Estimated by a model fitted to DFT

| Compound | Space group | Case | Theory | Result |
|---|---|---|---|---|
| Ge | - | substitutional zinc neighboring substitutional indium | ML-predicted DFT-HSE06 | binding energy (positive if they attract) (In_Ge(-1) + Zn_Ge(-2) + 2 h⁺ → In_Ge–Zn_Ge(-1)) 0.06 eV |
| α-SnO | #129 | lanthanum on the tin site neighboring gallium on the tin site | ML-estimated DFT-HSE06 | binding energy (positive if they attract) (between neutral defects) 0.82 eV |
| AlN | - | chromium at an interstitial site neighboring yttrium on the aluminum site | estimated DFT-HSE06 | binding energy (positive if they attract) (Y_Al(0) + Cr_i(+2) → Y_Al–Cr_i(+2)) 0.36 eV |
| cubic BN | - | manganese on the boron site neighboring aluminum on the boron site | ML-estimated DFT-HSE06 | binding energy (positive if they attract) (Al_B(0) + Mn_B(0) → Al_B–Mn_B(0)) 0.14 eV |
| monoclinic HfO2 | - | lithium at an interstitial site neighboring niobium on the hafnium site | ML-DFT-HSE06 | binding energy (positive if they attract) (Nb_Hf(0) + Li_i(+1) → Nb_Hf–Li_i(+1)) 0.18 eV |
| α-Al2O3 | #167 | cadmium on the aluminum site neighboring carbon on the aluminum site | ML-estimated DFT-HSE06 | binding energy (positive if they attract) (Fermi level at the valence band's top) 0.32 eV |
| ZrSiO4 | I41/amd | Sr on Zr's site next to Ti on Zr's site | ML-predicted DFT-HSE06 | binding energy (positive if they attract) (Sr_Zr(0) + Ti_Zr(0) → Sr_Zr–Ti_Zr(0)) 0.49 eV |
| C | #227 | substitutional antimony neighboring substitutional cobalt | estimated DFT-HSE06 | binding energy (positive if they attract) (Co_C(-1) + Sb_C(+1) + e⁻ → Co_C–Sb_C(-1)) 1.48 eV |